Surrogate-model predictions

{"formula": "cubic YH2(111) grown on trigonal CaI2(0001)", "xc": "ML-r2SCAN+rVV10", "remark": "this method failed a lab check: work of separation", "W_sep [J/m²]": 0.2}
{"formula": "hexagonal NbGe2(0001) grown on cubic LiAlSi(110)", "xc": "ML-r2SCAN+rVV10", "remark": "this method failed a lab check: work of separation", "W_sep [J/m²]": 1.89}
{"formula": "cubic MgAu(100) grown on cubic AgSbF6(100)", "xc": "ML-r2SCAN+rVV10", "remark": "this method failed a lab check: work of separation", "W_sep [J/m²]": 4.02}
{"formula": "orthorhombic Ta5B6(010) grown on hexagonal MoP(0001)", "xc": "ML-r2SCAN+rVV10", "W_sep [J/m²]": 6.57}
{"formula": "hexagonal Tl(0001) grown on tetragonal IrO2(110)", "xc": "ML-r2SCAN+rVV10", "W_sep [J/m²]": 1.76}
{"formula": "hexagonal Tl(10-11) grown on cubic FeCo(110)", "xc": "ML-r2SCAN+rVV10", "W_sep [J/m²]": 2.09}
{"formula": "orthorhombic V3B4(001) grown on hexagonal V2AlC(0001)", "xc": "ML-r2SCAN+rVV10", "W_sep [J/m²]": 5.23}
{"formula": "Pnma BiF3(101) on P2/c GdTaO4(010)", "xc": "ML-r2SCAN+rVV10", "W_sep [J/m²]": 1.04}
{"formula": "trigonal Sc2C(0001) grown on cubic PtIn2(111)", "xc": "ML-r2SCAN+rVV10", "W_sep [J/m²]": 2.29}
{"formula": "cubic Nb(110) grown on cubic InTe(110)", "xc": "ML-r2SCAN+rVV10", "W_sep [J/m²]": 2.29}
{"formula": "rhombohedral SrSn2As2(0001) grown on tetragonal Pd4S(001)", "xc": "ML-r2SCAN+rVV10", "W_sep [J/m²]": 2.33}
{"formula": "cubic Au(100) grown on orthorhombic TcP3(100)", "xc": "ML-r2SCAN+rVV10", "remark": "this method failed a lab check: work of separation", "W_sep [J/m²]": 2.04}
{"formula": "cubic CuCl(110) grown on cubic NaCl(110)", "xc": "ML-r2SCAN+rVV10", "W_sep [J/m²]": 0.56}
{"formula": "Fd-3m HfW2(111) on Pm-3m Fe4N(100)", "xc": "ML-r2SCAN+rVV10", "W_sep [J/m²]": 5.42}
{"formula": "P4/nmm LaOCl(001) on I41/amd YPO4(110)", "xc": "ML-r2SCAN+rVV10", "W_sep [J/m²]": 0.46}
{"formula": "Pm-3m YB6(110) on P4mm PbTiO3(100)", "xc": "ML-r2SCAN+rVV10", "remark": "this method failed a lab check: work of separation", "W_sep [J/m²]": 2.08}
{"formula": "Ag(001) on TiAl-ended Ti3AlN(001) (antiperovskite structure)", "xc": "ML-r2SCAN+rVV10", "remark": "this method has passed no lab check, and failed one on pairs that react", "W_sep [J/m²]": 2.32}
{"formula": "Fm-3m Th(111) on P63/mmc Nd(0001)", "xc": "ML-r2SCAN+rVV10", "W_sep [J/m²]": 1.97}
{"formula": "trigonal PtS2(0001) grown on orthorhombic Sr2Ge(100)", "xc": "ML-r2SCAN+rVV10", "W_sep [J/m²]": 1.12}
{"formula": "Pm-3n Nb3Au(111) on Pm-3m TiTc(100)", "xc": "ML-r2SCAN+rVV10", "W_sep [J/m²]": 5.42}
{"formula": "cubic TmAu(100) grown on cubic LaNi2(100)", "xc": "ML-r2SCAN+rVV10", "W_sep [J/m²]": 2.91}
{"formula": "hexagonal NbSi2(10-10) grown on cubic Rh(110)", "xc": "ML-r2SCAN+rVV10", "W_sep [J/m²]": 5.88}
{"formula": "cubic Li(110) grown on orthorhombic Pd2B(110)", "xc": "ML-r2SCAN+rVV10", "W_sep [J/m²]": 2.43}
{"formula": "P3121 GaPO4(0001) on Cmcm Ca3VN3(010)", "xc": "ML-r2SCAN+rVV10", "W_sep [J/m²]": 2.63}
{"formula": "hexagonal Co(0001) grown on cubic Pt(100)", "xc": "ML-r2SCAN+rVV10", "W_sep [J/m²]": 4.65}
{"formula": "Pnma PtSi(100) on Fm-3m Rh2P(110)", "xc": "ML-r2SCAN+rVV10", "W_sep [J/m²]": 2.85}
{"formula": "hexagonal Ru(0001) grown on hexagonal Mn5Ge3(10-10)", "xc": "ML-r2SCAN+rVV10", "W_sep [J/m²]": 3.87}
{"formula": "orthorhombic ZnSb(100) grown on tetragonal Th2N2Te(102)", "xc": "ML-r2SCAN+rVV10", "W_sep [J/m²]": 0.46}
{"formula": "hexagonal LaSeF(0001) grown on orthorhombic Cu3AsS4(010)", "xc": "ML-r2SCAN+rVV10", "W_sep [J/m²]": 0.44}
{"formula": "cubic ThN(100) grown on hexagonal LiPd(10-11)", "xc": "ML-r2SCAN+rVV10", "W_sep [J/m²]": 2.08}
{"formula": "Rh(111) on top of CeO2(111)", "xc": "ML-r2SCAN+rVV10", "remark": "this method failed a lab check: a work of adhesion's change between two substrates", "W_sep [J/m²]": 1.68}
{"formula": "hexagonal YSF(0001) grown on orthorhombic Ag2BaSnSe4(010)", "xc": "ML-r2SCAN+rVV10", "W_sep [J/m²]": 0.52}